Estimated by a model fitted to DFT

When a pair made of Lu substituting for Zn and Hf substituting for Zn in zinc-blende ZnSe is calculated with ML-hybrid DFT (HSE06) (remark: shallow levels aren't counted), the transition level ε(2+/1+) measured down from the CBM is 0.73 eV.
We ran ML-hybrid DFT (HSE06) on a pair made of a K interstitial and a Cr interstitial in α-quartz silica (space group P3221) and found that its binding energy E_b (> 0 is attractive) for Cr_i[0] + K_i[1−] -> (Cr_i-K_i)[1−] is 1.03 eV.
When a pair made of a Ni interstitial and Si substituting for B in BN (boron nitride) (space group F-43m) is calculated with ML-hybrid DFT (HSE06), the binding energy E_b (> 0 is attractive) for Si_B[1+] + Ni_i[0] -> (Si_B-Ni_i)[1+] is 0.5 eV.
When a pair made of a Ge interstitial and substitutional B in germanium-I is calculated with ML-estimated hybrid DFT (HSE06), the binding energy E_b (> 0 is attractive) for neutral pair from neutral constituents is 1.11 eV.
When Ga on La's site next to interstitial vanadium (V, which isn't a vacancy) in hexagonal La2O3 (space group P-3m1) is calculated with ML-hybrid DFT (HSE06) (remark: shallow levels aren't counted), the transition level ε(5+/3+) measured down from the CBM is 4.19 eV.
We ran estimated hybrid DFT (HSE06) on a pair made of a missing B atom and Na substituting for B in cubic boron arsenide (space group F-43m) and found that its binding energy E_b (> 0 is attractive) for Na_B[2−] + v_B[1−] -> (Na_B-v_B)[3−] is 0.59 eV.
We ran ML-DFT (r2SCAN) on As migration by the vacancy mechanism in ZrO2 (space group P42/nmc) (tetragonal, on O's site, paired with a vacancy of O, charge +1) and found that its migration barrier is 2.05 eV.
When Sc interstitial migration in θ-alumina (triply positive) is calculated with estimated DFT (r2SCAN), the migration barrier is 1.14 eV.
When a pair made of Mn substituting for Zn and Be substituting for In in InGaZnO4 (IGZO) (space group P2/m) (ordered alloy phase) is calculated with ML-hybrid DFT (HSE06), the binding energy E_b (> 0 is attractive) for E_F = E_v + E_g/2 is 0.17 eV.
We ran surrogate hybrid DFT (HSE06) on a pair made of Ti substituting for Zr and F substituting for O in ordered Hf0.5Zr0.5O2 (space group Pc) (ordered alloy phase) and found that its binding energy E_b (> 0 is attractive) for F_O[1+] + Ti_Zr[2−] -> (F_O-Ti_Zr)[1−] is 0.71 eV.
When a pair made of Te substituting for O and Se substituting for O in rutile germanium dioxide is calculated with estimated hybrid DFT (HSE06), the binding energy E_b (> 0 is attractive) for neutral pair from neutral constituents is 0.38 eV.
When a pair made of S substituting for O and P substituting for In in c-indium oxide is calculated with ML-predicted hybrid DFT (HSE06), the binding energy E_b (> 0 is attractive) for neutral pair from neutral constituents is 1.14 eV.
We ran estimated hybrid DFT (HSE06) on Re on Hf's site next to interstitial H in HfO2 (space group Pca21) (remark: shallow levels aren't counted) and found that its transition level ε(1−/2−) measured from the VBM is 4.72 eV.
When a pair made of a Co interstitial and Be substituting for Mg in periclase (magnesium oxide) is calculated with ML-predicted hybrid DFT (HSE06), the binding energy E_b (> 0 is attractive) for Be_Mg[0] + Co_i[2+] -> (Be_Mg-Co_i)[2+] is 0.91 eV.
When a pair made of a vanadium interstitial and substitutional Bi in diamond cubic silicon is calculated with ML-predicted hybrid DFT (HSE06), the binding energy E_b (> 0 is attractive) for Bi_Si[0] + vanadium_i[0] -> (Bi_Si-vanadium_i)[0] is 0.55 eV.
When a pair made of S substituting for N and Br substituting for N in beta-silicon nitride is calculated with estimated hybrid DFT (HSE06), the binding energy E_b (> 0 is attractive) for neutral pair from neutral constituents is 0.46 eV.